Pt2Sn3 on AlGaN2(10-10) | ML-r2SCAN | interface energy E_int 1.8 J m-2
TiGe2 on ZnO(10-10) | ML-r2SCAN | interface energy E_int -0.6 J m-2
ZrNi2Si2 on 4H-SiC(000-1) | ML-r2SCAN | interface energy E_int 1.6 J m-2
Sr on O-terminated diamond(111) | ML-r2SCAN | interface energy E_int -4.3 J m-2
YCu5 on AlP(110) | ML-r2SCAN | interface energy E_int 0.5 J m-2
VNi2 on Si(001), with Cl segregation | ML-r2SCAN | interface energy E_int 0.0 J m-2
TaC on ZnS(110) | ML-r2SCAN | interface energy E_int 0.8 J m-2
TiCu on InAlP2(001) | ML-r2SCAN | interface energy E_int -0.6 J m-2